Rough figures, taken from calculations and perturbed at random.

For reference, the approximate r2SCAN with HSE06 band edges barrier height Φ_Bp for Zr2Ni/SiGe (001) (remark: this method failed its lab check) is 0.68 eV.
For Zr on GaP(001) (remark: this method failed a lab check: a barrier's change between two contacts on one III–V crystal; this method failed a lab check: a barrier's change between two nitrides or other such compounds on Si or Ge), the barrier height Φ_Bp expected from approximate r2SCAN with HSE06 band edges is 1.28 eV.
Modelling HfZn2/ZnO (0001) (remark: this method failed its lab check) with approximate r2SCAN with HSE06 band edges, one finds that the barrier height Φ_Bp is about 3.15 eV.
When Au2Bi/Si (111) (remark: this method failed its lab check) is treated with approximate r2SCAN with HSE06 band edges, the barrier height Φ_Bp is 0.8 eV.
Note on YSb/ZnO (0001) (remark: this method failed its lab check): barrier height Φ_Bp with approximate r2SCAN with HSE06 band edges is 3.9 eV.
